compound & space group & system & functional & remark & result \\
\hline
4H-SiC covered by a-Nb0.7Sn0.3O2.35 & - & - & ML-r²SCAN with hybrid band edges & a learned potential made the glass; this method failed a lab check & conduction band discontinuity (Nb0.7Sn0.3O2.35 minus 4H-SiC) -0.2 eV \\
In1 Sb2 Sc1 & P-4m2 & - & ML-r2SCAN & - & static dielectric constant κ 15 \\
Ag1 Mo4 Rh2 & R-3m & - & ML-r2SCAN & - & free-carrier plasma frequency 5.4 eV \\
Cs1 Se1 Si1 & C2/m & neutral vacancy on the selenium sublattice, selenium-rich environment & ML-r2SCAN & - & ΔEf 2.8 eV \\
LaOF(001) [P4/nmm]/KZnF3(110) [Pm-3m] & - & - & ML-r²SCAN+rVV10 & this method failed a lab check & work per unit area to separate the interface into two free surfaces 1.5 J m⁻² \\
Co3 O5 Zr1 & Cm & (010) facet & an ML model of the study of adsorption in HSE06 (starting from r²SCAN+rVV10's structures) & - & adsorption energy E_ads of CO calculated with the HSE06 hybrid functional -0.8 eV \\
Ga6 Mg3 S8 Se4 & I-4 & - & ML-r²SCAN and r²SCAN+rVV10 & - & ε∞ 5.2 \\
Al3 N4 Y1 & P3m1 & - & ML-r2SCAN & - & bulk modulus K 178 GPa \\
WC(10-10) [P-6m2]/HoS(100) [Fm-3m], lattice match 2 & - & - & ML-r²SCAN+rVV10 & this method failed a lab check & work per unit area to separate the interface into two free surfaces 2.7 J m⁻² \\
Bi2 In2 O7 Tl2 & P2_1/m & (10-1) facet & ML-r2SCAN & - & ionization potential 5.0 eV \\
C3BiH9 & R3m & - & ML-r²SCAN+rVV10 & - & effective hole mass 1.7 m₀ \\
glassy Ta14Ti11.8Zr5.3O69 & - & - & ML-r²SCAN+rVV10 & a learned potential made the glass & Young's modulus (Y) 106 GPa \\